{"formula": "Sr3Ag8Rh3", "sg": "I-4m2", "xc": "ML-r²SCAN", "solar absorptance of an opaque sample [%]": 40}
{"formula": "Hg2Sb18Te3P6Se11", "sg": "Pmmm", "xc": "ML-r²SCAN", "solar absorptance of an opaque sample [%]": 40}
{"formula": "WPt5Cu2", "sg": "I4/mmm", "xc": "ML-r²SCAN", "solar absorptance of an opaque sample [%]": 34}
{"formula": "BaLa2Pt2", "sg": "P4/mbm", "xc": "ML-r²SCAN", "solar absorptance of an opaque sample [%]": 44}
{"formula": "Pt8Hg", "sg": "P-3m1", "xc": "ML-r²SCAN", "solar absorptance of an opaque sample [%]": 23}
{"formula": "Nb5Ni4Ge4", "sg": "I4/m", "xc": "ML-r²SCAN", "solar absorptance of an opaque sample [%]": 44}
{"formula": "Ni2AuZn8", "sg": "C2/m", "xc": "ML-r²SCAN", "solar absorptance of an opaque sample [%]": 30}
{"formula": "LaPtZn", "sg": "C2/m", "xc": "ML-r²SCAN", "solar absorptance of an opaque sample [%]": 41}
{"formula": "PdHf8As4Te8", "sg": "R-3m", "xc": "ML-r²SCAN", "solar absorptance of an opaque sample [%]": 56}
{"formula": "Zr6NiSnGe2Pt2", "sg": "P31m", "xc": "ML-r²SCAN", "solar absorptance of an opaque sample [%]": 47}
{"formula": "Y2Pd4Zn3Ge", "sg": "P-4m2", "xc": "ML-r²SCAN", "solar absorptance of an opaque sample [%]": 34}
{"formula": "YbPdIn", "sg": "P-62m", "xc": "ML-r²SCAN", "solar absorptance of an opaque sample [%]": 34}